Machine-learning estimates, not calculations

## theta-Al2O3 (C2/m), B on Al's site next to Be on Al's site
estimated hybrid DFT (HSE06) results
remark: shallow levels aren't counted
trap level E_t − E_v (0/1-): 1.48 eV

## alpha-germanium, defect pair of a silver substitutional and the vacancy
ML-hybrid DFT (HSE06) results
binding energy for Ag_Ge[0] + Vac_Ge[1-] -> (Ag_Ge-Vac_Ge)[1-] (energy cost of separating the pair): 2.29 eV

## rhombohedral perovskite lanthanum aluminate, defect pair of carbon on the lanthanum site and manganese on the lanthanum site
ML-hybrid DFT (HSE06) results
remark: shallow levels aren't counted
trap level E_t − E_v (2+/1+): 1.05 eV

## tantalum nitride (TaN) (P-6m2), Vac_Ta-mediated I_Ta diffusion, WC-type
surrogate DFT (r2SCAN) results
migration barrier: 4.04 eV